MgScZr₂N₄ (#74) | ML-r²SCAN | Drude plasma energy ħΩ_p 4.79 eV
Ca₃MgAg₂ (#123) | ML-r²SCAN | Drude plasma energy ħΩ_p 5.58 eV
Mg₂Ge₁₀Ir₉Pt (#44) | ML-r²SCAN | Drude plasma energy ħΩ_p 3.04 eV
MgAuZn3 (P21/m) | ML-r²SCAN | Drude plasma energy ħΩ_p 6.32 eV
HfCoZn (#189) | ML-r²SCAN | Drude plasma energy ħΩ_p 2.59 eV
Ni₂RhSe₄ (#105) | ML-r²SCAN | Drude plasma energy ħΩ_p 2.56 eV
Y₁₅Er₁₀Nb₃Si₂Rh₃₀ (#164) | ML-r²SCAN | Drude plasma energy ħΩ_p 2.96 eV
Ca₃Ni₆IrB₂ (#166) | ML-r²SCAN | Drude plasma energy ħΩ_p 2.72 eV
Ac2Fe2Ga2Ti (C2/m) | ML-r²SCAN | Drude plasma energy ħΩ_p 1.95 eV
Ba₆Mg₂₃In₂ (#8) | ML-r²SCAN | Drude plasma energy ħΩ_p 2.21 eV
SnNb₂O₅ (#47) | ML-r2SCAN+rVV10 | Drude plasma energy ħΩ_p 3.22 eV
Sc₈ThN₉ (#162) | ML-r²SCAN | Drude plasma energy ħΩ_p 3.19 eV
Ga₃Ni₂SnRh₂ (#164) | ML-r²SCAN | Drude plasma energy ħΩ_p 5.22 eV
La₃Cu₂ (#38) | ML-r²SCAN | Drude plasma energy ħΩ_p 2.63 eV
TiGa3Si2 (P6322) | ML-r²SCAN | Drude plasma energy ħΩ_p 4.66 eV
Dy₄FeGa₁₂ (#229) | ML-r²SCAN | Drude plasma energy ħΩ_p 3.66 eV